Rough figures, taken from calculations and perturbed at random

| crystal | case | method | remark | binding energy with the Fermi level at the host's own trapped hole's level [eV] |
|---|---|---|---|---|
| polar orthorhombic HfO2 | F_O-Y_Hf pair | approximate HSE06 | the host may rearrange around Y_Hf(+1) | -0.41 |